Learned estimates of DFT results for real and hypothetical materials (not first-principles results)

ML-r2SCAN+rVV10 run on a-In15.8Sn11.2Zr9O64 (remark: a learned potential made the glass) finished: elastic modulus (E) = 119 GPa
ML-r²SCAN run on MoTiTa amorphous alloy (atomic ratio Mo:Ti:Ta = 70:15:15) (remark: a learned potential made the glass) finished: mass density (ρ) = 10.20 g cm⁻³
ML-HSE run on Fe9CoAl4 in Cm finished: predicted energy band gap = 0.00 eV
ML-r²SCAN run on TaHfNiAs in P21/m finished: rigidity modulus = 97 GPa
ML-r2SCAN+rVV10 run on monolayer WSSe (Se side down) on Ir(111) finished: rigid work of separation = 0.98 J m-2
ML-r2SCAN+rVV10 run on amorphous Ta57Ti43 oxynitride with 66% N (remark: a learned potential made the glass) finished: mass density (ρ) = 7.36 g cm⁻³
ML-r2SCAN+rVV10 run on silver (100) deposited on ruthenium carbide (100) (Fm-3m), fit 2 (remark: this method failed a lab check) finished: W_sep = 2.25 J m-2
ML-r2SCAN+rVV10 run on a-GeSiSbTe (atomic ratio Ge:Si:Sb:Te = 12:5:27:56) (remark: a learned potential made the glass) finished: mass density (ρ) = 5.55 g cm⁻³
ML-r²SCAN run on Ag4Hf3S8 in R-3m, neutral S vacancy defect (v_S), S-rich conditions finished: energy of formation = 2.16 eV
ML-r2SCAN+rVV10 run on Cd7ZnTe8 in F-43m, neutral Zn vacancy defect (v_Zn), Zn-rich conditions finished: energy of formation = 2.67 eV
ML-HSE run on SrAu2SiSe4 in I222, (010)-oriented surface, from the bulk band edges finished: IP = 5.36 eV
ML-r2SCAN+rVV10 run on a-Na46.5W7.6O45.9 (remark: a learned potential made the glass) finished: ΔE_form = -1.98 eV/atom
ML-r²SCAN run on Sr2Sc3Ti5P5 in P-4 finished: predicted energy band gap = 0.00 eV
ML-HSE run on Hg2ZnSnS4 in Pmn21, Ag substitutional on Hg (Ag_Hg) (remark: further charges may be stable) finished: (+1/0) thermodynamic transition level above the valence band edge = 0.08 eV
ML-r²SCAN run on ScZn2Tl in I4/mmm, (213)-oriented surface finished: surface energy = 0.92 J m-2
ML-r2SCAN+rVV10 with HSE06 band edges run on nickel ditelluride (0001) deposited on copper gallium sulfide (103) (remark: this method failed a lab check) finished: Schottky barrier height for electrons = 1.34 eV
ML-HSE06 + SOC run on Zn0.25Cd0.75S/Al0.5625Ga0.4375As0.6875P0.3125 on Si0.5625Ge0.4375(001) (remark: this method failed a lab check) finished: Ec(Al0.5625Ga0.4375As0.6875P0.3125) - Ec(Zn0.25Cd0.75S) = 0.72 eV
ML-r2SCAN with HSE06 band edges run on Ta2Ni3S8 in Pbam, Ta antisite on the Ni site (Ta_Ni) (remark: further charges may be stable) finished: (+1/0) thermodynamic transition level above the valence band edge = 0.98 eV
ML-r2SCAN+rVV10 run on a-InZrSeS (atomic ratio In:Zr:Se:S = 38:6:32:24) (remark: a learned potential made the glass) finished: ΔE_form = -0.66 eV/atom
ML-r²SCAN run on Ti3Mg on an a-SiO2 substrate (remark: a learned potential made the glass; this method failed a lab check) finished: gate electrode EWF = 3.39 eV
ML-HSE06 + SOC run on GaAs/In0.0625Al0.9375As0.0625P0.9375 on GaAs(110) (remark: this method failed a lab check) finished: Ec(In0.0625Al0.9375As0.0625P0.9375) - Ec(GaAs) = -0.13 eV
ML-HSE06 + SOC run on Al0.0625Ga0.9375As0.0625Sb0.9375/Al0.9375Ga0.0625Sb on GaSb(110) (remark: this method failed a lab check) finished: Ev(Al0.0625Ga0.9375As0.0625Sb0.9375) - Ev(Al0.9375Ga0.0625Sb) = 0.35 eV
ML-r²SCAN run on BaMoO4 in P21/c, (001) surface finished: surface energy = 0.36 J m-2
ML-r2SCAN+rVV10 with HSE06 band edges run on single-layer platinum diselenide/ruthenium aluminide (110) (remark: this method failed a lab check) finished: Schottky barrier height for electrons = 1.11 eV
ML-r2SCAN+rVV10 run on LiAl3As2S2 in I-4m2, (001)-oriented surface finished: IP = 4.14 eV
ML-r²SCAN run on Mg2HgMo2PtO9 in C2/c, neutral Pt vacancy, Pt-rich finished: energy of formation = 0.45 eV
ML-r2SCAN+rVV10 run on monolayer antimonene on V(110) finished: rigid work of separation = 1.89 J m-2
ML-r²SCAN run on amorphous SiO2/HfO2 with an oxide layer of Gd, at 10.9×10¹⁴ cations/cm² (remark: a learned potential made the glass; this method failed a lab check; the HfO2 is largely crystalline) finished: threshold voltage shift = -0.446 V
ML-r2SCAN+rVV10 run on Cr2SnO4 in P42/mbc finished: static dielectric constant = 12.3
ML-HSE06 + SOC run on junction between In0.125Ga0.875As0.25Sb0.75 and CdS0.375Se0.0625Te0.5625, pseudomorphic on InAs(110) (remark: this method failed a lab check) finished: Ec(CdS0.375Se0.0625Te0.5625) - Ec(In0.125Ga0.875As0.25Sb0.75) = 0.03 eV
ML-r²SCAN run on Pd2NiSb in Fm-3m finished: predicted energy band gap = 0.00 eV
ML-r²SCAN run on GaSe2I in I212121, (011)-oriented surface finished: surface energy = 0.11 J m-2